Tc$_5$Al$_3$ (I4/mcm) | ML-r²SCAN | intrinsic resistivity at 300 K 87 μΩ cm
Be in Pd at 850 K | ML-r²SCAN | segregation free energy at grain boundaries (ΔF$_{seg}$) -0.51 eV
RbHB$_2$P$_2$O$_9$ (P2$_1$/c) | ML-HSE06 | predicted bandgap 7.89 eV
Ge$_6$As$_2$P$_6$Se$_3$ (P3) | ML-r²SCAN | shear modulus G 15.0 GPa
amorphous As57Ga5Se38 | an ML model of a learned potential | mass density 4.44 g/cm³
a-SiSrZnO$_x$ (Si:Sr:Zn = 47:45:8) | ML-r²SCAN+rVV10 (remark: a learned potential made the glass) | mass density 3.70 g/cm³
Mg$_4$NiMn$_3$O$_8$ (C222) | ML-r²SCAN+U | effective mass of holes 3.10 m0
Cs$_2$NaTbCl$_6$ (Fm$\bar{3}$m) | ML-r²SCAN+rVV10 | B$_0$ 24.8 GPa